Li2TiF6 (P-62m) | ML-DFT-r2SCAN | wavenumber of the most intense infrared band 465 cm^-1
Ba13Lu2B3P3O19 (P63/mmc) | ML-DFT-r2SCAN | wavenumber of the most intense infrared band 1140 cm^-1
Ba2V2Zn3RuN7 (Cmc21) | ML-DFT-r2SCAN | wavenumber of the most intense infrared band 695 cm^-1
CaMg30VO32 (P4/mmm) | ML-r²SCAN+U and PBEsol+U | wavenumber of the most intense infrared band 403 cm^-1
SrZnPbF6 (P312) | ML-r²SCAN+U and HSE06 | wavenumber of the most intense infrared band 257 cm^-1
TiAl3NiGe2O12 (P213) | ML-DFT-r2SCAN | wavenumber of the most intense infrared band 515 cm^-1
LaYSb2Se6 (P21/c) | ML-DFT-r2SCAN | wavenumber of the most intense infrared band 127 cm^-1
K3Na6Ta2H3O11 (Cmc21) | ML-DFT-r2SCAN | wavenumber of the most intense infrared band 982 cm^-1
Nb2Te3O11 (P21212) | ML-DFT-r2SCAN | wavenumber of the most intense infrared band 600 cm^-1
K8SrCu7F24 (P-3m1) | ML-DFT-r2SCAN | wavenumber of the most intense infrared band 414 cm^-1
Ga7Nb8BO32 (Cm) | ML-DFT-r2SCAN | wavenumber of the most intense infrared band 711 cm^-1
CaSi2O5 (Pbam) | ML-DFT-r2SCAN | wavenumber of the most intense infrared band 609 cm^-1